A fitted model's guesses for materials that may not exist (not simulated directly):

We ran ML-hybrid DFT (HSE06) on S_O in Li4UO5 (space group I4/m, no. 87) (remark: further charges may be stable) and found that its trap level Et − Ev (+/0) is 0.90 eV. When interstitial Li in RuAs2 (space group Pnnm) is calculated with ML-hybrid DFT (HSE06) (remark: further charges may be stable), the trap level Et − Ev (+/0) is 0.94 eV.